Ba2AlGeP (space group P21/m)
functional: ML-r²SCAN+rVV10
mh*: 0.305 mₑ

BaEr2CoO5(001) (space group No. 62), from the bulk band edges
functional: ML-DFT-r2SCAN
remark: 4f levels left out
valence band maximum below the vacuum level: 4.05 eV

ZrTi2PtN (space group P4/mmm), Zr and Pt on each other's sites, charge: 0
functional: ML-DFT-r2SCAN
defect formation energy E_form of a closely spaced antisite pair: 3.59 eV

largely disordered Zr3Cr gate electrode on amorphous hafnium oxide
functional: ML-DFT-r2SCAN
remark: a learned potential made the glass; this method failed a lab check
WF_eff: 3.55 eV

K4NaH5 (space group No. 166)
functional: ML-DFT-r2SCAN
estimated energy gap: 3.74 eV

GeV2S4 (space group No. 6)
functional: ML-r²SCAN+rVV10
bulk modulus B0: 54 GPa

non-crystalline Ge57In17Te26
functional: ML-r²SCAN+rVV10
remark: a learned potential made the glass
Young's modulus E: 49.7 GPa

F-43m cadmium sulfide (110)/R-3 Ba2BiSbO6 (10-14)
functional: ML-r²SCAN+rVV10 with HSE06 band edges
valence band offset (CdS relative to Ba2BiSbO6): -0.18 eV

YRh5 on a silicon (111) substrate, with Be segregated at the interface
functional: ML-r²SCAN with HSE06 band edges
remark: this method failed a lab check
φBn: 0.60 eV

Li3RuO5 (space group No. 152)
functional: ML-DFT-HSE06
ε_inf: 4.89

Pt7B3(30-31) (space group No. 186)
functional: ML-DFT-r2SCAN
surface formation energy: 1.55 J/m²

Rb6HgTe4 (space group P63mc)
functional: ML-r²SCAN+rVV10
mh*: 2.52 mₑ